1. ZrO$_2$ covered by Lu$_3$Hf: ML-r2SCAN (remark: a learned potential made the glass) unrelaxed work of separation 4.86 J/m²
2. Tl2Sn2Si2O7 (P-3m1), (10-10) surface, from the bulk band edges: ML-HSE06 ionization potential 5.73 eV
3. Sb (R-3m, rhombohedral), dilute-limit Cu incorporation: ML-r2SCAN+rVV10 heat of solution from its element 1.14 eV
4. Mn (P4$_1$32, cubic), dilute-limit Ru incorporation: ML-r2SCAN heat of solution from its element -0.56 eV
5. cubic InP(110) with a hexagonal VB$_2$(10-11) overlayer: ML-r2SCAN+rVV10 with HSE06 band edges (remark: this method failed a lab check) electron barrier 0.07 eV
6. interface of CdSe with In$_x$Ga$_{1-x}$As (x = 0.625) on a (001) In$_{0.3125}$Al$_{0.6875}$As substrate: ML-HSE06 + spin-orbit coupling (remark: this method failed a lab check) electron barrier from the first layer into the second 0.03 eV
7. ZnRh$_2$O$_4$ (Fd-3m, cubic), Co atom occupying an O lattice site ($\mathrm{Co_{O}}$): ML-HSE06 (remark: further charges may be stable) transition level above valence band (0/-1) 1.90 eV
8. cubic ZnSe(110) on a hexagonal BeO(11-20) substrate, fit 3: ML-r2SCAN+rVV10 (remark: this method failed a lab check) work of separation 0.26 J/m²
9. Ta$_{54}$W$_{46}$ amorphous alloy: ML-r2SCAN (remark: a learned potential made the glass) density 16.48 g/cm³
10. SrBa$_3$Mg (Pm-3m, cubic): ML-r2SCAN estimated band gap 0.00 eV
11. Pd$_3$P on top of Ge(111): ML-r2SCAN with HSE06 band edges (remark: this method failed a lab check) electron barrier 0.63 eV
12. GdMg$_2$Ga$_3$Pd$_4$ (I-4m2, tetragonal): ML-r2SCAN bulk modulus 104 GPa
13. LiInSe$_2$ (I4/mcm, tetragonal), (110)-oriented surface: ML-r2SCAN ionization potential 5.55 eV
14. Lu$_5$Si$_3$ on top of 6H-SiC(0001): ML-r2SCAN interface energy 1.67 J/m²
15. Hf$_2$V$_7$Fe$_5$Co$_2$ (Im-3m, cubic): ML-r2SCAN shear modulus 85 GPa
16. Os(0001) contact to monolayer α-In$_2$Se$_3$ (tetrahedral In down): ML-r2SCAN+rVV10 unrelaxed work of separation 2.60 J/m²